Neural-network predictions for possibly hypothetical materials.

## Te8H23C26BrN9O5 (P-1, No. 2)
ML-r2SCAN+rVV10 results
CB1–CB2 separation: 0.34 eV

## Sr6Si2NF (Fm-3m, No. 225)
ML-r2SCAN+rVV10 results
CB1–CB2 separation: 0.03 eV

## Rb3La4Te2SeS6 (Immm, No. 71)
ML-r2SCAN+rVV10 results
CB1–CB2 separation: 0.96 eV

## Ge17H13BrN4O2 (P-1, No. 2)
ML-r2SCAN+rVV10 results
CB1–CB2 separation: 0.09 eV

## Na2Hg3Si2S8 (C2, No. 5)
ML-r2SCAN+rVV10 results
CB1–CB2 separation: 1.01 eV

## SrAg2TiS4 (I222, No. 23)
ML-DFT (r2SCAN) results
CB1–CB2 separation: 0.23 eV

## Ag2Y2ZrS6 (R3m, No. 160)
ML-DFT (r2SCAN) results
CB1–CB2 separation: 0.25 eV

## Rb2Ca2(SeO4)3 (Pnma)
ML-DFT (r2SCAN) results
CB1–CB2 separation: 0.40 eV

## TlNbO2Cl2 (Amm2, No. 38)
ML-DFT (r2SCAN) results
CB1–CB2 separation: 0.67 eV

## RbLiTeCl6 (P312)
ML-r2SCAN+rVV10 results
CB1–CB2 separation: 0.15 eV

## K2Li2TeS (P4mm)
ML-r2SCAN+rVV10 results
CB1–CB2 separation: 0.52 eV

## Ba2BiV2O7(AsO4) (P2_1/c, No. 14)
ML-DFT (r2SCAN) results
CB1–CB2 separation: 0.00 eV

## cesium tetrabromocadmate (P2_1/c, No. 14)
ML-r2SCAN+rVV10 results
CB1–CB2 separation: 0.56 eV

## Na2Ga2As3 (P2_1/c, No. 14)
ML-DFT (r2SCAN) results
CB1–CB2 separation: 0.16 eV

## C13H13Cl3OCs (P2_1, No. 4)
ML-r2SCAN+rVV10 results
CB1–CB2 separation: 0.03 eV

## Cs6U2Mo4O21 (P-1, No. 2)
ML-DFT (r2SCAN) results
CB1–CB2 separation: 0.01 eV

## Cs2RbInSb2 (Ibam, No. 72)
ML-r2SCAN+rVV10 results
CB1–CB2 separation: 0.19 eV

## Sr3GeS4 (R-3m)
ML-r2SCAN+rVV10 results
CB1–CB2 separation: 0.71 eV

## Ta3Nb3InGaN12 (P-1, No. 2)
ML-DFT (r2SCAN) results
CB1–CB2 separation: 0.32 eV

## CsKTl2Cl8 (I-4)
ML-r2SCAN+rVV10 results
CB1–CB2 separation: 0.76 eV

## Ba4SiAs4 (P-43n, No. 218)
ML-r2SCAN+rVV10 results
CB1–CB2 separation: 0.01 eV

## Sc3Ag4InS8 (R-3m, No. 166)
ML-r2SCAN+rVV10 results
CB1–CB2 separation: 1.02 eV

## C5H5BrCuW3O2 (P2_1/c, No. 14)
ML-r2SCAN+rVV10 results
CB1–CB2 separation: 0.02 eV

## TlErSe2 (R-3m, No. 166)
ML-r2SCAN+rVV10 results
CB1–CB2 separation: 0.33 eV